Surrogate-model predictions

| Crystal | Space group | System | Method | Result |
|---|---|---|---|---|
| tetragonal SrTiO3 | - | 1NN complex of one H atom in an interstitial position with substitutional Nb on the Ti site | ML-predicted HSE06 | binding energy (positive if they attract) (Fermi level at the conduction band's bottom) -0.16 eV |
| 2H-MoS2 | P63/mmc | As on S's site next to interstitial vanadium (V, which isn't a vacancy) | ML-estimated HSE06 | pairing energy for neutral pair from neutral constituents (isolated defects minus complex) 1.65 eV |